compound & space group & theory & largest phonon band gap [cm⁻¹] \\
\hline
Rb4IrO4 & C2/m & ML-r2SCAN & 166 \\
ZnRu2O6 & P-31m & ML-r2SCAN & 25 \\
BaThB2PN3 & Imm2 & ML-r2SCAN & 258 \\
KCuHfSe2S & Cmcm & ML-r2SCAN & 3 \\
Ba2MgC2O7 & C2/c & ML-r2SCAN & 318 \\
TiSi2N4 & P4_122 & ML-r2SCAN & 0 \\
InAlIrO6 & P-31c & ML-r2SCAN & 42 \\
Bi2TeF4 & Cm & ML-r2SCAN & 4 \\
BaCrSe2 & I4/mmm & ML-r2SCAN+rVV10 & 16 \\
Ba2CuPdO6 & P2_1/c & ML-r2SCAN & 34 \\
C10Na12O14Y2 & P-1 & ML-r2SCAN+rVV10 & 525 \\
MnSn & P2_13 & ML-r2SCAN & 5 \\